Estimates, from a fitted model

# ML-estimated static relative permittivity
EuLu2S4 14.2
Pb0.71Sn0.29Se 297
BeZnO2 8.1
Yb2Cr2NiTeO10 14.9
Ba2Y0.95Sm0.05NbCe0.016O6.032 43.1
Tl2CoC2O6 10.5
Mg2Ir10O17 11.1
DyTaTe4 20.0
O6SnTaYb 19.5
GdLaO3 28.3
RbGdMo2O8 9.7
BaGe3HfO9 9.3
CaLaScO4 24.8
Tl3Te6As2P 65
Fe0.7Ga1.3O3 15.0
Ba1.8Sr0.2Ce0.018YbNbO6.04 34.8
Sr4GdB3O10 10.7
La2Fe2Re2O13 24.2
Gd4TiPt2Se4O6 24.0
Sr4TbB3O10 10.6
Gd0.82Y0.18FeO3 29.3
CrSbSe4 25.9
Na2SrGe2O6 8.0
Sn0.02Hf0.98TiO4 35.2